Properties predicted by machine learning for real and hypothetical materials:

Within ML-DFT (r2SCAN), tetragonal In1 Pt1 Ti2 (I4/mmm) is found to have a Drude plasma energy (maximum over directions) of 4.33 eV.

orthorhombic Ag9 Pt2 Th3 (Immm) was studied in ML-DFT (r2SCAN), where its Drude plasma energy (maximum over directions) equals 3.80 eV.

Within ML-r2SCAN+rVV10, monoclinic La2 Si2 Sn1 Te1 Y2 (Cm) is found to have a Drude plasma energy (maximum over directions) of 2.25 eV.

monoclinic As4 Au10 Pt1 Y1 (Cm) was studied in ML-DFT (r2SCAN), where its Drude plasma energy (maximum over directions) equals 4.07 eV.

Within ML-DFT (r2SCAN), orthorhombic Ba2 Ir1 Pd1 (Amm2) is found to have a Drude plasma energy (maximum over directions) of 3.84 eV.

hexagonal In6 Pd6 Y1 (P6/mmm) was studied in ML-DFT (r2SCAN), where its Drude plasma energy (maximum over directions) equals 4.98 eV.

monoclinic I1 S3 Sb2 Y6 (C2/m) was studied in ML-DFT (r2SCAN), where its Drude plasma energy (maximum over directions) equals 3.28 eV.

Within ML-DFT (r2SCAN), ZrPd5Au6 (Cmmm) is found to have a Drude plasma energy (maximum over directions) of 4.55 eV.

hexagonal Cu1 Ni2 Sn1 Te2 (P6$_{3}$/mmc) was studied in ML-DFT (r2SCAN), where its Drude plasma energy (maximum over directions) equals 4.27 eV.

Within ML-DFT (r2SCAN), Ca8Sb2In (C2/m) is found to have a Drude plasma energy (maximum over directions) of 2.02 eV.

Within ML-DFT (r2SCAN), tetragonal Ga4 Ir1 La3 Nb1 Rh4 (I-4m2) is found to have a Drude plasma energy (maximum over directions) of 3.22 eV.

tetragonal Ag3 Al1 In4 (P4/mmm) was studied in ML-DFT (r2SCAN), where its Drude plasma energy (maximum over directions) equals 7.97 eV.

V4GaB (P4/mcc) was studied in ML-DFT (r2SCAN), where its Drude plasma energy (maximum over directions) equals 3.09 eV.

tetragonal Ca2 In1 La5 (I4/mmm) was studied in ML-DFT (r2SCAN), where its Drude plasma energy (maximum over directions) equals 2.69 eV.

tetragonal Ca1 Ga1 Nb6 (P4/mmm) was studied in ML-DFT (r2SCAN), where its Drude plasma energy (maximum over directions) equals 4.04 eV.

Within ML-DFT (r2SCAN), tetragonal O8 Pa1 Si1 V2 (I-4m2) is found to have a Drude plasma energy (maximum over directions) of 0.59 eV.

Bi2Pd5Zn (I4/mmm) was studied in ML-DFT (r2SCAN), where its Drude plasma energy (maximum over directions) equals 4.70 eV.

Co4Mo3Ni (P4/mmm) was studied in ML-DFT (r2SCAN), where its Drude plasma energy (maximum over directions) equals 4.46 eV.

Within ML-DFT (r2SCAN), trigonal Co1 Fe7 Ga5 Li1 Ni1 (P3m1) is found to have a Drude plasma energy (maximum over directions) of 5.05 eV.

Within ML-DFT (r2SCAN), BaPd4Zn6 (P-6m2) is found to have a Drude plasma energy (maximum over directions) of 5.92 eV.

Within ML-DFT (r2SCAN), HoCoGe (Pnma) is found to have a Drude plasma energy (maximum over directions) of 1.91 eV.

monoclinic Ga1 Ir2 Ti8 (Cc) was studied in ML-DFT (r2SCAN), where its Drude plasma energy (maximum over directions) equals 1.69 eV.

tetragonal Ca1 Sc4 Ta5 (P4/mmm) was studied in ML-DFT (r2SCAN), where its Drude plasma energy (maximum over directions) equals 3.54 eV.

tetragonal Cr1 Fe4 Ge3 (P4/mmm) was studied in ML-DFT (r2SCAN), where its Drude plasma energy (maximum over directions) equals 3.02 eV.